Properties predicted by machine learning for known or invented materials

According to ML-r2SCAN+rVV10, amorphous As$_{64}$In$_5$Te$_{31}$ (remark: a learned potential made the glass) has a mass density of 5.26 g cm⁻³.

According to ML-r2SCAN+rVV10, amorphous Zn$_{0.45}$Sn$_{0.36}$In$_{0.19}$O$_{1.455}$ (remark: a learned potential made the glass) has a mass density of 6.35 g cm⁻³.

At the ML-r2SCAN+rVV10 level, amorphous As88La12 oxynitride with 9% N (remark: a learned potential made the glass) shows a mass density of 4.57 g cm⁻³.

According to ML-r2SCAN+rVV10, amorphous Sn70Zr16Ti10Si4 oxide (remark: a learned potential made the glass) has a mass density of 6.00 g cm⁻³.

According to ML-DFT-r2SCAN, amorphous B$_{11}$Co$_{22}$Ni$_{67}$ (remark: a learned potential made the glass) has a mass density of 8.69 g cm⁻³.

At the ML-r2SCAN+rVV10 level, amorphous Sr$_{0.67}$Zr$_{0.33}$O$_{1.33}$ (remark: a learned potential made the glass) shows a mass density of 4.68 g cm⁻³.

At the ML-r2SCAN+rVV10 level, amorphous Nb<sub>2</sub>O<sub>5</sub>-doped HfO<sub>2</sub> (5.8 mol% Nb<sub>2</sub>O<sub>5</sub>) (remark: a learned potential made the glass) shows a mass density of 8.94 g cm⁻³.

At the ML-r2SCAN+rVV10 level, amorphous Zn58Sn37Mg5 oxide (remark: a learned potential made the glass) shows a mass density of 6.03 g cm⁻³.